Learned estimates of DFT results for possibly hypothetical materials

ML-HSE06 run on Bi₂ZnTe₂S₂ (C2) finished: estimated E_gap = 1.1 eV
ML-r²SCAN run on Ba-Sc-Ag-Ni compound Ba₂ScAgNi₂ (Ibam) finished: estimated E_gap = 0.0 eV
ML-r2SCAN with hybrid band edges run on a-Hf₀.₆Sc₀.₄O₁.₅₄N₀.₁₇ in contact with GaAs (remark: a learned potential made the glass; this method failed a lab check) finished: electron tunneling barrier = 1.8 eV
ML-GGA-PBEsol run on Mn3Ir (Pmm2) finished: electron-phonon resistivity at 300 K = 52 μΩ·cm